Estimates, from a fitted model

# ML-estimated volume modulus [GPa]; ML-estimated thermal conductivity [W/(cm K)]; ML-estimated elastic modulus [gigapascals]; ML-estimated volume per atom [Å³ per atom]
Zr$_3$Si is 110 0.066 166 20.3
YV$_2$IO$_9$ is 66 0.0166 81 13.88
AgGaS0.77Te1.23 is 50 0.0080 49.6 26.1
Sc3Al0.9Hf0.1N is 120 0.214 226 17.06
FeSn$_3$ is 78 0.080 109 20.8
SmGaO$_3$ is 190 0.061 232 11.34
Mn$_{2.43}$Fe$_{0.47}$Ca$_{0.12}$Al$_{1.98}$Sn$_{0.3}$Si$_{2.7}$O$_{12}$ is 180 0.0346 221 10.01
TbGa$_3$H$_{12}$ (space group Fm$\bar{3}$c) is 14 0.0342 23.0 13.33
FeSb is 80 0.056 144 17.70
Cr$_3$P$_4$Au$_9$O$_{28}$ is 43 0.0340 51 14.36
Ta$_2$PtS$_7$ is 47 0.107 68 19.54
Ba$_2$NiSO$_6$ is 79 0.0251 102 13.95
Ti$_3$B$_2$ (space group P4/mbm) is 180 0.372 332 11.91
SrTm$_{10}$O$_{15}$ is 150 0.0341 184 14.21
Mo$_2$Sb$_3$ is 120 0.054 159 21.2
Ca$_{0.05}$Ba$_{0.95}$O is 75 0.0147 94 21.0